Ti₃Y₂Sr₃O₁₂(001) surface in P2/m by ML-r2SCAN => ionization potential (IP) 4.99 eV
SrCdSi₂O₆(201̄) surface in C2/c by ML-r2SCAN => ionization potential (IP) 6.28 eV
Se₂₆H₂₂O₂Ge₆S₁₆(110) surface in P1̄ by ML-r²SCAN+rVV10 => ionization potential (IP) 5.72 eV
RhCs(321) surface in Pm3̄m by ML-r2SCAN => ionization potential (IP) 1.82 eV
IrSrRbH₆(110) surface in F4̄3m by ML-r2SCAN => ionization potential (IP) 4.67 eV
Al₂Ag₂O₅(401̄) surface in C2/m by ML-r2SCAN => ionization potential (IP) 6.23 eV
YMg3N3 in R-3m, (0001) surface by ML-r2SCAN => ionization potential (IP) 3.38 eV
GdTb₃Cs₄S₈(112̄0) surface in P6₃mc by ML-r2SCAN (remark: 4f levels left out) => ionization potential (IP) 4.23 eV
yttrium fluoroselenide(110) surface in P2₁3 by ML-r²SCAN+rVV10 => ionization potential (IP) 6.15 eV
ordered Mg₀.₂₅Zn₀.₇₅Te(102) surface in I4̄2m by ML-r2SCAN => ionization potential (IP) 5.60 eV
ordered Hg₀.₂Mg₀.₈S(120) surface in I4̄ by ML-r2SCAN => ionization potential (IP) 6.48 eV
Ca₂Sr₂Ra₃O₇(120) surface in P1̄ by ML-r²SCAN+rVV10 => ionization potential (IP) 3.21 eV
ordered Mg₀.₂Cd₀.₈S(101̄2) surface in P3m1 by ML-r2SCAN => ionization potential (IP) 6.27 eV
zinc orthostannate(001) surface in P4₁22 by ML-r2SCAN => ionization potential (IP) 6.19 eV
niobium oxynitride(100) surface in P2₁/c by ML-r2SCAN => ionization potential (IP) 7.08 eV
P₂Te₂S(100) surface in C2/m by ML-r²SCAN+rVV10 => ionization potential (IP) 4.98 eV
potassium metaarsenate(0001) surface in R3̄ by ML-r2SCAN => ionization potential (IP) 3.74 eV
BaP₂TeS₈(101̄1) surface in R3̄ by ML-r2SCAN => ionization potential (IP) 5.92 eV
As4Se4 in C2/c, (110) surface by ML-r²SCAN+rVV10 => ionization potential (IP) 5.40 eV
HfCuRbSe₃(213̄) surface in Pm by ML-r2SCAN => ionization potential (IP) 3.97 eV
In₄SiTe₄(110) surface in I4̄ by ML-r2SCAN => ionization potential (IP) 5.20 eV
Cd₃V₂O₈(011) surface in P2₁/c by ML-r2SCAN => ionization potential (IP) 7.14 eV
Sn2O3 in R-3, (0001) surface by ML-r2SCAN => ionization potential (IP) 5.61 eV
Ni₂SrO₃(010) surface in Immm by ML-r2SCAN => ionization potential (IP) 3.99 eV
TlSbSiO₅(0001) surface in R3̄ by ML-r²SCAN+rVV10 => ionization potential (IP) 5.94 eV
NH₄MnPO₄·H₂O(010) surface in Pnma by ML-r2SCAN => ionization potential (IP) 4.56 eV
HgInPSe in R3m, (10-17) surface by ML-r2SCAN => ionization potential (IP) 5.49 eV
GeSbSe₄(101̄) surface in P1̄ by ML-r²SCAN+rVV10 => ionization potential (IP) 5.55 eV
Mg₂SrN₂(011̄1) surface in P3̄m1 by ML-r2SCAN => ionization potential (IP) 2.94 eV
ScNaO₂(120) surface in Fdd2 by ML-r2SCAN => ionization potential (IP) 4.72 eV
PrZnAsO in P4/nmm, (102) surface by ML-r2SCAN (remark: 4f levels left out) => ionization potential (IP) 3.73 eV
Ge₃O₂Se(021) surface in Cmcm by ML-r2SCAN => ionization potential (IP) 5.05 eV